Formula  Symmetry  Functional  Remark  top zone-centre optical mode [1/cm]
Zr2AlIn5O12  C2  ML-r²SCANh  without LO-TO splitting  732
V2Lu2O7  Fd-3m, no. 227  ML-PBEsol+U  without LO-TO splitting  756
Cr2MnRuO6  R3, no. 146  ML-r²SCAN+U  without LO-TO splitting  648
AlZnAsSe  R3m, no. 160  ML-DFT (r2SCAN)  without LO-TO splitting  376
SrHg4F12  Fm-3m  ML-DFT (r2SCAN)  without LO-TO splitting  438
sodium bismuth sulfide  Fd-3m, no. 227  ML-DFT (r2SCAN)  without LO-TO splitting  237
CoBi7Sb24S48  P1, no. 1  ML-r²SCAN+rVV10  without LO-TO splitting  359
Ra3UO6  P21/c  ML-DFT (r2SCAN)  without LO-TO splitting  687
TaZrInO6  P312, no. 149  ML-PBE0  without LO-TO splitting  754
C18H16N2O6  P-1, no. 2  ML-DFT (r2SCAN)  without LO-TO splitting  3280
CaNaAlF6  P-31c  ML-DFT (r2SCAN)  without LO-TO splitting  632
Sr3GeO  Imma, no. 74  ML-r²SCAN+rVV10  without LO-TO splitting  357
CuBeS2O8  P2_1/c, no. 14  ML-DFT (r2SCAN)  without LO-TO splitting  1324
FeK2Te2  C2, no. 5  ML-HSEsol  without LO-TO splitting  214
C16H15NO4S  P-1  ML-r²SCANh  without LO-TO splitting  3214
monocalcium aluminate  I4_1/acd, no. 142  ML-DFT (r2SCAN)  without LO-TO splitting  880